Output of a DFT surrogate for possibly hypothetical materials (not calculations):

- Fr2 Ge1 O15 Si6 in Cc: ML-r²SCAN mean lattice thermal conductivity with one isotope of each element at 300 K by the Boltzmann equation in r2SCAN 1.3 W/(m K)
- Rh(001) on top of AlN(11$\bar{2}$0): ML-r2SCAN+rVV10 with HSE06 band edges electron barrier 3.3 eV
- amorphous Si$_{0.91}$Zr$_{0.09}$O$_{1.85}$N$_{0.1}$: ML-r²SCAN (remark: a learned potential made the glass) static dielectric constant 4.6
- PbSnO$_3$/PbZrO$_3$ heterostructure on KNbO$_3$(001): an ML model of a dielectric-dependent hybrid + SOC (remark: this method failed a lab check) hole barrier from the first layer into the second -0.3 eV
- Ac6 Ag3 Co9 Pt4 Sc2 in Fmmm: ML-r²SCAN energy of formation -0.4 eV/atom
- Mg3Pt5Ge in Ibam: ML-r²SCAN plasma frequency 4.1 eV
- Al4 Co1 Ga1 Ni2 Y2 in Amm2: ML-r²SCAN shear modulus 61 GPa
- Ga1 N5 Zr3 in Pbam: ML-r²SCAN shear modulus 99 GPa
- Ni3 Zn1 in P4/mmm, (001) surface plane: ML-r²SCAN surface energy 2.1 J/m2
- Cr2 Mn1 Se4 in P$\bar{4}$2$_1$m: ML-r2SCAN and HSE06 static permittivity 12
- Ba12 Ir2 O19 Pt2 in P$\bar{3}$m1: ML-HSE06 predicted band gap 1.9 eV
- Cs1 Ho1 O8 Rb2 Ta2 in P$\bar{3}$m1, vacancy on the Rb sublattice, optimal growth conditions for forming the defect: ML-r2SCAN with HSE06 band edges (remark: further charges may be stable) formation energy with Fermi level in mid gap 0.1 eV
- H5 Na2 Rh1 in Pnma, (021) surface plane: ML-r²SCAN surface energy 0.3 J/m2
- Rh(001) on C(111) (diamond structure): ML-r2SCAN+rVV10 with HSE06 band edges electron barrier 4.0 eV
- In$_{0.125}$Ga$_{0.875}$As/GaAs$_{0.5}$P$_{0.5}$ heterostructure on InP(001): ML-HSE06 + SOC (remark: this method failed a lab check) hole barrier from the first layer into the second 0.1 eV
- Ca1 Cu1 F1 S1 in P4/nmm: ML-HSE06+D3 predicted band gap 3.0 eV
- Cs2Hg2CdGeTe6 in C2/c: ML-r2SCAN+rVV10 predicted band gap 0.8 eV
- K1 Mo2 O8 Sm1 in I$\bar{4}$, O-on-K antisite defect: ML-r2SCAN with HSE06 band edges (remark: further charges may be stable; 4f levels left out) transition level above valence band (+1/0) 1.7 eV
- RuInO3 in P63/mmc: ML-r2SCAN, quasi-harmonic to first order mean linear thermal expansion at 300 K by r2SCAN 5 10⁻⁶/K
- Hg4 Mg1 O1 Se4 in I$\bar{4}$: ML-HSE06 predicted band gap 0.2 eV
- Ge1 Mn2 Se4 in I$\bar{4}$2m: ML-r²SCAN bulk modulus 28 GPa
- Cu2 La1 Zn2 in I4/mmm: ML-r²SCAN energy of formation -0.2 eV/atom
- amorphous TeO$_2$-ZnO-Bi$_2$O$_3$ (molar ratio 85.3:13.2:1.5): ML-r2SCAN+rVV10 (remark: a learned potential made the glass) formation energy -1.1 eV/atom
- Ba3Mg2Cu2As4 in P-3m1, (0001) surface, from the bulk band edges: ML-r²SCAN ionization energy 2.3 eV